Estimates for ideal, clean interfaces

Formula  Method  W_sep [J/m²]
orthorhombic Ta3S2(010) deposited on hexagonal Hf5Ge3(10-10)  surrogate r2SCAN+rVV10  2.1